{"compound": "BaO", "space_group": "#225", "system": "V_{Ba} migration, ion charge: 2, path: the easiest", "method": "ML-r²SCAN on a learned potential's paths", "migration barrier [eV]": 1.3}
{"compound": "BeB₂S₄", "space_group": "#82", "system": "boron interstitial migration, ion charge: 1, path: the easiest", "method": "ML-HSE06 on a learned potential's paths", "migration barrier [eV]": 0.9}
{"compound": "CaAu₂Zn₆", "space_group": "#123", "system": "V_{Au} migration, path: the easiest", "method": "ML-r²SCAN on a learned potential's paths", "migration barrier [eV]": 0.9}
{"compound": "Hf₇WN₈", "space_group": "#225", "system": "V_{N} migration, path: the easiest", "method": "ML-r²SCAN on a learned potential's paths", "migration barrier [eV]": 3.0}
{"compound": "Ca₂Ni₇ZnP₃", "space_group": "#119", "system": "calcium interstitial migration, path: the easiest", "method": "ML-r²SCAN on a learned potential's paths", "migration barrier [eV]": 0.6}
{"compound": "BaAgZnGe₂", "space_group": "#119", "system": "germanium interstitial migration, path: the easiest", "method": "ML-r²SCAN on a learned potential's paths", "migration barrier [eV]": 0.2}
{"compound": "Sc₄Ti₁₄N₁₅", "space_group": "#156", "system": "V_{N} migration, path: the easiest", "method": "ML-r²SCAN on a learned potential's paths", "migration barrier [eV]": 3.6}
{"compound": "Y₂AgAuO₄", "space_group": "#187", "system": "V_{Au} migration, ion charge: 2, path: the easiest", "method": "ML-r²SCAN+U on a learned potential's paths", "migration barrier [eV]": 1.2}
{"compound": "TiZrO₄", "space_group": "#119", "system": "titanium interstitial migration, ion charge: 4, path: the easiest", "method": "ML-HSE06 on a learned potential's paths", "migration barrier [eV]": 1.6}
{"compound": "Ag₂MgSiSe₄", "space_group": "#31", "system": "silver interstitial migration, path: the easiest", "method": "ML-r²SCAN+rVV10 on a learned potential's paths", "migration barrier [eV]": 0.2}
{"compound": "Ti₂CoGe₂Ir", "space_group": "#216", "system": "germanium interstitial migration, path: the easiest", "method": "ML-r²SCAN on a learned potential's paths", "migration barrier [eV]": 1.1}
{"compound": "MgAl₄Co₂B₁₂", "space_group": "#70", "system": "V_{B} migration, path: the easiest", "method": "ML-r²SCAN on a learned potential's paths", "migration barrier [eV]": 1.2}
{"compound": "CaGe2S5", "space_group": "P-1", "system": "Ca migration by the vacancy mechanism, charge: 2, path: the easiest", "method": "ML-r²SCAN on a learned potential's paths", "migration barrier [eV]": 1.6}
{"compound": "Fe6PtO8", "space_group": "Fm-3m", "system": "Fe migration by the vacancy mechanism, charge: 2, path: the easiest", "method": "ML-HSE06 on a learned potential's paths", "migration barrier [eV]": 0.9}
{"compound": "InRuO₄", "space_group": "#14", "system": "V_{In} migration, ion charge: 3, path: the easiest", "method": "ML-HSE06 on a learned potential's paths", "migration barrier [eV]": 1.8}
{"compound": "Ac₂NiRuO₆", "space_group": "#14", "system": "V_{Ac} migration, ion charge: 3, path: the easiest", "method": "ML-r²SCAN+U on a learned potential's paths", "migration barrier [eV]": 2.7}